Estimates for ideal, clean interfaces

ML-estimated r²SCAN+rVV10 run on HoHg(110) with a Co₂Al₉(001) overlayer finished: work of separation = 2.42 J/m²
ML-estimated r²SCAN+rVV10 run on Rh(001)/Ta-terminated TaN(0001) (tungsten carbide structure) interface (remark: this method has passed no lab check, and failed one on pairs that react) finished: work of separation = 7.01 J/m²
ML-estimated r²SCAN+rVV10 run on TbN(100) with a LiTa₃O₈(110) overlayer finished: work of separation = 0.96 J/m²
ML-estimated r²SCAN+rVV10 run on SrZrN₂(10-14) with a Rb₂SnCl₆(100) overlayer finished: work of separation = 0.37 J/m²
ML-estimated r²SCAN+rVV10 run on CsAgO(110) with a BaMg₂Sb₂(10-11) overlayer finished: work of separation = 0.59 J/m²
ML-estimated r²SCAN+rVV10 run on PdTe(10-10) with an Ag₂F(01-11) overlayer finished: work of separation = 0.87 J/m²
ML-estimated r²SCAN+rVV10 run on BaSe(100) with a Co₂MnAl(100) overlayer (remark: this method failed a lab check: work of separation) finished: work of separation = 1.11 J/m²
ML-estimated r²SCAN+rVV10 run on Ta₂B(101) with a Gd₂BiO₂(001) overlayer finished: work of separation = 3.09 J/m²
ML-estimated r²SCAN+rVV10 run on TiSi(110) with a Mo₅Ge₃(100) overlayer finished: work of separation = 2.6 J/m²
ML-estimated r²SCAN+rVV10 run on AuZn(111) with a CuAu₃(110) overlayer finished: work of separation = 2.65 J/m²
ML-estimated r²SCAN+rVV10 run on Sn(100)/LiYF₄(101) (scheelite type) interface (remark: this method failed a lab check: a work of adhesion's change between two substrates) finished: work of separation = 0.28 J/m²
ML-estimated r²SCAN+rVV10 run on orthorhombic BiVO₄(001) with an Ir₂Si(001) overlayer (remark: this method failed a lab check: work of separation) finished: work of separation = 1.41 J/m²
ML-estimated r²SCAN+rVV10 run on CrO₂(110) with a Cd(10-11) overlayer finished: work of separation = 1.25 J/m²
ML-estimated r²SCAN+rVV10 run on Ce(001)/N-terminated MoN(11−20) (δ-MoN type) interface (remark: this method has passed no lab check, and failed one on pairs that react) finished: work of separation = 3.46 J/m²
ML-estimated r²SCAN+rVV10 run on TiAl₃(101) with a Pd₂Si(11-21) overlayer finished: work of separation = 3.59 J/m²
ML-estimated r²SCAN+rVV10 run on P(010) with a CuCl(110) overlayer finished: work of separation = 0.56 J/m²
ML-estimated r²SCAN+rVV10 run on V₃B₄(112) with a RuAl(100) overlayer finished: work of separation = 5.54 J/m²
ML-estimated r²SCAN+rVV10 run on VB(001) with a TaC(100) overlayer finished: work of separation = 3.55 J/m²
ML-estimated r²SCAN+rVV10 run on Pm-3m LaB6(111) on I4/mmm ZrH2(101) finished: work of separation = 1.77 J/m²
ML-estimated r²SCAN+rVV10 run on Ba₂CaWO₆(001) with a FePd(001) overlayer (remark: this method failed a lab check: work of separation) finished: work of separation = 2.57 J/m²
ML-estimated r²SCAN+rVV10 run on P6322 Ni3N(0001) on Cmmm Ta5B6(010) finished: work of separation = 6.25 J/m²
ML-estimated r²SCAN+rVV10 run on AgGaS₂(110) with a RbLaSe₂(10-14) overlayer finished: work of separation = 0.55 J/m²
ML-estimated r²SCAN+rVV10 run on Rh(111) on LaB6(111) (calcium hexaboride structure) (remark: this method has passed no lab check, and failed one on pairs that react) finished: work of separation = 3.4 J/m²
ML-estimated r²SCAN+rVV10 run on SrIn₂P₂(0001) with a NaHoS₂(0001) overlayer finished: work of separation = 0.9 J/m²
ML-estimated r²SCAN+rVV10 run on Ca₃GeO(110) with a BaAu₂P₄(011) overlayer finished: work of separation = 1.9 J/m²
ML-estimated r²SCAN+rVV10 run on Ti₅Te₄(100) with a fcc Co(110) overlayer finished: work of separation = 2.27 J/m²
ML-estimated r²SCAN+rVV10 run on LiGa(111) with a ZrSi(001) overlayer finished: work of separation = 1.48 J/m²
ML-estimated r²SCAN+rVV10 run on LaScO₃(001) with a CoB(110) overlayer (remark: this method failed a lab check: work of separation) finished: work of separation = 2.4 J/m²
ML-estimated r²SCAN+rVV10 run on Ir(111)/ZrO₂(100) (polar orthorhombic hafnia structure) interface (remark: this method failed a lab check: a work of adhesion's change between two substrates) finished: work of separation = 1.42 J/m²
ML-estimated r²SCAN+rVV10 run on Rh₂P(111) with a Ti₅Si₄(100) overlayer finished: work of separation = 3.82 J/m²
ML-estimated r²SCAN+rVV10 run on PbS(110) with a HoTl(110) overlayer (remark: this method failed a lab check: work of separation) finished: work of separation = 1.46 J/m²
ML-estimated r²SCAN+rVV10 run on TiGa₃(112) with a NbAs(001) overlayer finished: work of separation = 3.78 J/m²